compound & symmetry & system & method & result \\
\hline
Na6Zn3Te4S2 & Ibam & (010) surface & ML-r2SCAN & surface energy γ 0.3 J m⁻² \\
a-Se$_{0.54}$As$_{0.28}$Ga$_{0.18}$ & - & - & an ML model of a learned potential & volumetric mass density 4.5 g/cm³ \\